| Crystal | Symmetry | Case | Functional | Remark | Result |
|---|---|---|---|---|---|
| Rb3Na3Sn2PoTe15 | I4/mcm | - | ML-r2SCAN+rVV10 | without LO-TO splitting | top optical phonon 202 cm⁻¹ |
| junction between BiScO3 and Ba0.5Pb0.5Sn0.5Ti0.5O3, (001) orientation, at the in-plane lattice constant of LSAT | - | - | an ML model of a dielectric-dependent hybrid + SOC | this method failed a lab check | hole barrier from the first layer into the second 0.54 eV |
| intermetallic Sc2ZnGa9 | Pm-3 | - | ML-r2SCAN meta-GGA | - | energy of formation -0.26 eV per atom |
| lanthanum copper silicide LaCu3Si2 | Imma | - | ML-r2SCAN meta-GGA | - | plasma frequency 4.11 eV |
| mercury zinc tin phosphide HgZnSn2P4 | I-42m | - | ML-r2SCAN+rVV10 | - | bulk modulus 73 GPa |
| Ba4Sn8Pd3PtRh3Au | R3m | - | ML-r2SCAN meta-GGA | - | shear modulus 23.4 GPa |
| cobalt palladium arsenide CoPdAs | Pmma | - | an ML model of the bands' velocities (r2SCAN, with PBEsol's spin-orbit correction) | - | plasma energy in r2SCAN 2.51 eV |
| zirconium in aluminum at 500 K | - | - | ML-r2SCAN meta-GGA | - | free energy of segregation to grain boundaries -0.45 eV |
| OsZn | Pm-3m | (111) surface | ML-r2SCAN+rVV10 | - | surface energy 2.00 J/m² |
| intermetallic La5Hf4Pt15 | Cmmm | - | ML-PBEsol + SOC | - | resistivity at 300 K 48 μΩ cm |
| rubidium chromium sulfide RbCr3S3 | P63/m | - | ML-HSE06 hybrid DFT | - | predicted band gap 1.95 eV |
| Ca3Pt gate on HfO2 | - | - | ML-r2SCAN meta-GGA | a learned potential made the glass | unrelaxed work of separation 2.56 J/m² |
| amorphous Co65C21H9N5 at 2.350 g/cm³ | - | - | ML-r2SCAN+rVV10 | a learned potential made the glass | formation energy 0.36 eV/atom |
| amorphous AsSbS (atomic ratio As:Sb:S = 32:17:51) | - | - | ML-r2SCAN+D3 | a learned potential made the glass | formation energy -0.09 eV/atom |
| BaGaBO4 | Cm | - | ML-r2SCAN meta-GGA | - | static permittivity 10.0 |
| monolayer BiOCl on Pd(111) | - | - | ML-r2SCAN+rVV10 with HSE06 band edges | this method failed a lab check | electron barrier 0.07 eV |
| intermetallic Mg2Ir3PdSn4 | P-4m2 | - | ML-HSE06 hybrid DFT | - | predicted band gap 0.00 eV |
| Cs3K3Y6Hf2Se16 | Cmc21 | at 300 K | ML-r2SCAN+rVV10 | - | isotopically pure lattice thermal conductivity 0.96 W/(m K) |
| amorphous B–Si–Zr–O–N (22.5 at.% B, 14.6 at.% Si, 4.6 at.% Zr, 30.9 at.% O and 27.4 at.% N) | - | - | ML-r2SCAN+rVV10 | a learned potential made the glass | formation energy -1.90 eV/atom |
| Cd2In2S5 | P63mc | at 300 K | ML-r2SCAN+rVV10 | - | isotopically pure lattice thermal conductivity 2.67 W/(m K) |
| Sn4SbTeSe2 | P2/m | - | ML-r2SCAN+rVV10 | - | energy of formation -0.25 eV per atom |
| magnesium silicon nitride | I-42d | N vacancy | ML-HSE06 hybrid DFT | further charges may be stable | transition level above valence band (0/-1) 4.32 eV |
| CsSiSe3 | R-3 | - | ML-r2SCAN+rVV10 | - | bulk modulus 17.9 GPa |
| lithium strontium germanate | I-42m | neutral O vacancy, O-rich | ML-r2SCAN meta-GGA | - | defect formation energy 4.57 eV |